Rough figures, taken from calculations and perturbed at random

When a pair made of a N atom occupying an O lattice site and a Sr atom occupying a Hf lattice site in ordered Hf0.5Zr0.5O2 in Pc, #7 (chemically ordered alloy) is calculated with approximate HSE, the E_bind for N_O^+ + Sr_Hf^2- -> (N_O-Sr_Hf)^- (positive if bound) is 0.86 eV.
We ran approximate HSE on C on O's site next to Sr on Hf's site in HfO2 in Pca21 and found that its E_bind for C_O^3+ + Sr_Hf^2- -> (C_O-Sr_Hf)^+ (positive if bound) is 1.74 eV.
We ran approximate HSE on a pair made of antisite Ga on the Zn sublattice and a Hf atom occupying an In lattice site in ZnGaInO4 in P2/m, #10 (chemically ordered alloy) and found that its E_bind for neutral pair from neutral constituents (positive if bound) is 0.16 eV.
We ran approximate HSE on a pair made of a substitutional B impurity and a Ni interstitial defect in c-Si and found that its E_bind for B_Si^- + Ni_i^0 + h⁺ -> (B_Si-Ni_i)^0 (positive if bound) is 0.62 eV.
When a pair made of a Mg atom occupying a Cu lattice site and a Cu-site vacancy in cuprite (Cu2O) is calculated with approximate HSE, the E_bind for Mg_Cu^+ + V_Cu^- -> (Mg_Cu-V_Cu)^0 (positive if bound) is 1.95 eV.
When Ti on Si's site next to interstitial F in 4H-SiC in P63mc is calculated with approximate HSE, the E_bind for neutral pair from neutral constituents (positive if bound) is 1.06 eV.
We ran approximate HSE on Te on P's site next to Te on P's site in zinc-blende GaP in F-43m (remark: the host may rearrange around Te_P–Te_P(0)) and found that its E_bind for neutral pair from neutral constituents (positive if bound) is 0.28 eV.
When a pair made of a N atom occupying an O lattice site and a Ti atom occupying a Ga lattice site in monoclinic Ga2O3 is calculated with approximate HSE, the E_bind for N_O^+ + Ti_Ga^+ -> (N_O-Ti_Ga)^2+ (positive if bound) is -0.67 eV.
When a pair made of a native O interstitial and a native O interstitial in bixbyite Y2O3 is calculated with approximate HSE, the E_bind for O_i^+ + O_i^+ -> (O_i-O_i)^2+ (positive if bound) is 0.28 eV.
When a pair made of a Mg atom occupying an In lattice site and an O-site vacancy in bixbyite In2O3 in Ia-3, #206 is calculated with approximate HSE, the E_bind for neutral pair from neutral constituents (positive if bound) is 2.8 eV.
We ran approximate HSE on Ca on La's site next to N on O's site in rhombohedral LaAlO3 in R-3c and found that its E_bind for Ca_La^- + N_O^- -> (Ca_La-N_O)^2- (positive if bound) is -0.41 eV.
We ran approximate HSE on a pair made of a Hf atom occupying an Al lattice site and a Ti atom occupying an Al lattice site in wurtzite AlN and found that its E_bind for Hf_Al^+ + Ti_Al^+ -> (Hf_Al-Ti_Al)^2+ (positive if bound) is -0.4 eV.